Surrogate-model predictions for real and hypothetical materials

At the ML-HSE06 + SOC level, the In0.625Ga0.375As/In0.125Al0.875Sb interface (substrate: GaAs(001)) (remark: this method failed a lab check) shows a ΔE_v (In0.625Ga0.375As relative to In0.125Al0.875Sb) of -0.61 eV.
According to ML-HSE06 + SOC, Al0.0625Ga0.9375As/Al0.9375Ga0.0625As0.6875Sb0.3125 on InP(001) (remark: this method failed a lab check) has a ΔE_v (Al0.0625Ga0.9375As relative to Al0.9375Ga0.0625As0.6875Sb0.3125) of 0.25 eV.
According to ML-HSE06 + SOC, the MgSe0.875Te0.125/In0.5625Ga0.4375As0.125P0.5625Sb0.3125 interface (substrate: Hg0.6875Zn0.3125Se(001)) (remark: this method failed a lab check) has a ΔE_v (MgSe0.875Te0.125 relative to In0.5625Ga0.4375As0.125P0.5625Sb0.3125) of -1.56 eV.
At the ML-HSE06 + SOC level, the Si0.65625Ge0.34375/Si0.9375Ge0.0625 interface (substrate: GaAs(001)) (remark: this method failed a lab check) shows a ΔE_v (Si0.65625Ge0.34375 relative to Si0.9375Ge0.0625) of 0.15 eV.